Approximate values from a learned model for known or invented materials (not simulated directly).

Crystal; Space group; Functional; Absorptive part of the interband relative permittivity at 0.5 eV
Ag3AlMg2Ta3; P2_1/m, No. 11; ML-r²SCAN; 76
CrGa5Ru6; Cmmm, No. 65; ML-r²SCAN; 73
SiNiZnIn; F-43m; ML-r²SCAN; 19.2
InLaPdPt; P-3m1, No. 164; ML-r²SCAN; 85
Cu2ZnCrSe4; I-42m; ML-r²SCAN; 23.3
Te2AuGe; F-43m; ML-r²SCAN; 26.1
Ba2P4PdZn3; P-4m2, No. 115; ML-r²SCAN; 24.8
AlGa4Y2Zn3; P-4m2, No. 115; ML-r²SCAN; 48
Cu3Ga; I4/mmm, No. 139; ML-r²SCAN; 28.0
BaLi3; R-3m, No. 166; ML-r²SCAN; 69
GeMn2MoN; P4/n, No. 85; ML-r²SCAN; 59
CuP3; Im-3; ML-r²SCAN; 17.7
Ag2Pd9Sc; P4/mmm, No. 123; ML-r²SCAN; 101
Hf3Ta6CoMo2; Immm; ML-r²SCAN; 95
Cd23Fe6Ho7; P4_2/nmc, No. 137; ML-r²SCAN; 92
AlSn3Zn; P2_1, No. 4; ML-r²SCAN; 97